Output of a DFT surrogate for materials that may not exist (not first-principles results).

At the ML-r2SCAN with HSE06's shift level, a-Ta–Si–O–N (18.4 at.% Ta, 16.3 at.% Si, 38.5 at.% O and 26.8 at.% N) (remark: a learned potential made the glass; this method failed a lab check) shows a predicted E<sub>Tauc</sub> of 3.5 eV.